Surrogate-model predictions

[surrogate r2SCAN] 4H-SiC, vacancy-assisted Sr on Si sites (with V_Si), q = -4: migration energy = 3.8 eV
[ML-predicted HSE06] α-quartz SiO2 (P3221), one K atom in an interstitial position and the Si vacancy side by side: binding energy (positive if they attract) (between neutral defects) = 6.55 eV
[estimated HSE06] rutile GeO2, nearest-neighbor pair of a Cr atom at an interstitial site and a Be atom occupying a Ge site: fixed-charge binding energy (q = +2) = 3.09 eV
[ML-estimated r2SCAN] polar orthorhombic HfO2, Cd interstitial with charge +2: long-range migration barrier = 1.59 eV
[estimated HSE06] α-Al2O3, Lu at a site normally held by Al and one Ta atom in place of a host Al atom on neighbouring sites (remark: shallow levels aren't counted): +2/+1 thermodynamic level (from VBM) = 4.59 eV
[ML-estimated r2SCAN] AlN (P63mc), -2 state of vacancy-assisted Mo on Al sites (with V_Al), wurtzite: kinetic barrier to long-range diffusion = 2.91 eV
[ML-HSE06] monoclinic ZrO2 (P21/c), As_Zr-W_Zr complex: reaction energy gain for As_Zr(-3) + W_Zr(0) → As_Zr–W_Zr(-3) = 0.34 eV
[surrogate HSE06] wurtzite GaN, complex of manganese in place of one gallium atom and a Cu_i interstitial: binding energy of the complex formed via Mn_Ga(+1) + Cu_i(+2) → Mn_Ga–Cu_i(+3) = -0.21 eV